Compound & Symmetry & Case & Functional & Remark & Result \\
\hline
monolayer ZrS3 on Pt(110) & - & - & ML-r2SCAN+rVV10 with HSE06 band edges & this method failed a lab check & electron barrier 0.35 eV \\
β-Al1.25In0.5Ga0.25O3/β-Al0.75In0.5Ga0.75O3 heterostructure (substrate: β-Al0.25Ga1.75O3(010)) & - & - & an ML model of a dielectric-dependent hybrid with spin–orbit coupling & this method failed a lab check & electron barrier from the first layer into the second -0.46 eV \\
TaPd2 on top of InP (110) & - & - & ML-r2SCAN with HSE06 band edges & this method failed a lab check & electron barrier 0.33 eV \\
Ge12H10F2O3 & P-1 & - & ML-r2SCAN+rVV10 & - & mean electron mass 1.00 electron masses \\
BaF2 (111)/Cu3Au (111) interface & - & - & ML-r2SCAN+rVV10 with HSE06 band edges & - & electron barrier 3.69 eV \\
MnSc2Se2S2 & Cm & manganese antisite on the selenium site, in the growth that favours it most & ML-r2SCAN+rVV10 with HSE06 band edges & further charges may be stable & formation energy with Fermi level in mid gap 1.85 eV \\
1L-GeS/In (001) & - & - & ML-r2SCAN+rVV10 & - & unrelaxed work of separation 0.46 J/m² \\
bcc Hf & - & dilute limit of Mo doping & ML-DFT (r2SCAN) & - & heat of solution from its element 0.70 eV \\